BaZnLaBiO₆ (space group P4₂/nnm) by ML-r2SCAN → energy separation between the two lowest conduction bands 0.9 eV
C₁₈H₁₆N₄O (space group C2/c) by ML-r2SCAN+rVV10 → energy separation between the two lowest conduction bands 0.0 eV
ZnInAsS (space group R3m) by ML-r2SCAN → energy separation between the two lowest conduction bands 1.4 eV
Sc₂ZnSn₂Se₈ (space group Cc) by ML-r2SCAN → energy separation between the two lowest conduction bands 0.2 eV
CaCO₃·6H₂O (space group C2/c) by ML-r2SCAN+rVV10 → energy separation between the two lowest conduction bands 1.2 eV
Li₂CaF₄ (space group P2₁/c) by ML-r2SCAN → energy separation between the two lowest conduction bands 1.0 eV
RbAgBe2Cl6 (space group C2/c) by ML-r2SCAN+rVV10 → energy separation between the two lowest conduction bands 1.1 eV
Ba3Mg3V2S10 (space group R-3m) by ML-r2SCAN+rVV10 → energy separation between the two lowest conduction bands 0.1 eV
Sr₄As₂IF (space group R3̄) by ML-r2SCAN+rVV10 → energy separation between the two lowest conduction bands 0.3 eV
Li₂GaAlTe₄ (space group C2) by ML-r2SCAN+rVV10 → energy separation between the two lowest conduction bands 0.8 eV
Rb2YbCrBr3Cl3 (space group P-1) by ML-r2SCAN+rVV10 → energy separation between the two lowest conduction bands 0.4 eV
Cs₂TaSCl₅ (space group I4mm) by ML-r2SCAN+rVV10 → energy separation between the two lowest conduction bands 0.6 eV